ML estimates for real and hypothetical materials.

BeCu on CdS(000-1) by ML-r2SCAN → interface energy 0.45 J/m²
tetragonal RhSrSi (001) surface (No. 129) by ML-r2SCAN+rVV10 → surface energy 0.41 J/m2
melt-quenched amorphous silicon-antimony-tellurium-selenium (5 at.% Si, 12 at.% Sb, 67 at.% Te and 16 at.% Se) by ML-r2SCAN+rVV10 (remark: a learned potential made the glass) → density 5.42 g/cm³
monoclinic CrAlLi2O4 (No. 10) by ML-r2SCAN → hole mass 4.5 m_e
melt-quenched amorphous Si29.1Al3Ti1.7O66.2 by an ML model of a learned potential → density 2.20 g/cm³
amorphous Ta78Eu20Pb2 oxide by ML-r2SCAN (remark: a learned potential made the glass) → static dielectric constant 18.6
Pnma GdScO3(100)/Pna2_1 CdP2(100) interface by ML-r2SCAN+rVV10 with HSE06 band edges (remark: 4f levels left out) → valence offset (film less substrate) -2.38 eV
orthorhombic WYN3 (No. 63) by ML-HSE06 → predicted band gap 2.05 eV
melt-quenched amorphous cobalt-carbon-hydrogen (26 at.% Co, 65 at.% C and 9 at.% H, 1.862 g/cm3) by ML-r2SCAN+rVV10 (remark: a learned potential made the glass) → Young's modulus 144 GPa
melt-quenched amorphous (Zr0.79Te0.16Ge0.05)O2 by ML-r2SCAN+rVV10 (remark: a learned potential made the glass) → formation energy -3.14 eV/atom
monoclinic GaRbSe3 (No. 12) by ML-r2SCAN+rVV10 → mean electron mass 0.69 m_e
B-type pentoxide-type Ta2O5(111) covered by Ru(0001) by ML-r2SCAN+rVV10 (remark: this method failed a lab check) → work of separation 1.50 J/m²
orthorhombic BeMg2S3 (No. 36), temperature: 300 by ML-r2SCAN → mean lattice thermal conductivity with one isotope of each element at 300 K by the Boltzmann equation in r2SCAN 17.6 W/(m K)
orthorhombic RhSc3C4 (No. 71), Rh_Sc–Sc_Rh double antisite, charge: 0 by ML-r2SCAN → energy to exchange two nearby atoms 3.21 eV
Bi8Se (P-3m1) by ML-r2SCAN → bulk modulus 29.4 GPa
monoclinic Zn2MgS3 (010) surface (No. 9), from the bulk band edges by ML-HSE06 → ionization energy 6.90 eV
BaTi0.5Ge0.5O3/SrTiO3 on Ba0.5Pb0.5Zr0.5Ge0.5O3(001) by an ML model of a dielectric-dependent hybrid + spin-orbit coupling (remark: this method failed a lab check) → electron barrier from the first layer into the second -0.59 eV
Na4U2Ta3O15 (P21), C on O's site by ML-r2SCAN with HSE06 band edges (remark: further charges may be stable) → transition level above valence band (+1/0) 2.12 eV
NaCu2C2 (I4/mmm) by ML-r2SCAN → bulk modulus 89 GPa
N-terminated TaN(0001) (tungsten carbide type) covered by Ba(110) by ML-r2SCAN+rVV10 (remark: this method failed a lab check) → work of separation 3.14 J/m²
ScNiSb (F-43m) by ML-r2SCAN → mean lattice thermal conductivity with one isotope of each element at 300 K by the Boltzmann equation in r2SCAN 15.6 W/(m K)
triclinic Ga2Mg2PN5 (No. 1), 300 K by ML-r2SCAN → isotopically pure lattice thermal conductivity 44 W/(m K)
rhombohedral Ba7SnFe6O18 (10-11) surface (No. 148) by ML-r2SCAN → surface energy 0.94 J/m2
tetragonal Zn4V4Zr4Ge3C (No. 123), neutral C vacancy (Vac_C), C-rich regime by ML-PBEsol → defect formation energy 2.11 eV